Properties predicted by machine learning for materials that may not exist (not simulated directly):

[ML-r2SCAN] amorphous FeSiB (atomic ratio Fe:Si:B = 48:18:34) (remark: a learned potential made the glass): energy of formation from the elements = -0.01 eV/atom
[ML-HSE06+D3] rhombohedral KNaCl2 [R-3m]: formation energy = -2.10 eV/atom